According to ML-HSE, DyTeO4Cl [C2/m] has a refractive index of 1.80.